{"compound": "Pt3P", "space_group": "P42/n", "method": "ML-r2SCAN", "shear elastic modulus [GPa]": 45.6}
{"compound": "P-3m1 MgBe2N2(0001) on I-42d AgAlSe2(103)", "method": "ML-r2SCAN+rVV10", "remark": "this method failed a lab check", "work of separation W_sep [J m⁻²]": 0.58}
{"compound": "PdNiGeP(0001) slab", "space_group": "R-3m", "method": "an ML model of the study of adsorption in HSE06 (starting from r2SCAN+rVV10's structures)", "adsorption energy E_ads of H at the HSE06 level [eV]": -0.03}
{"compound": "MoW2Ti2ScC6", "space_group": "R3m", "method": "ML-r2SCAN", "bulk resistivity at room temperature [μΩ-cm]": 115}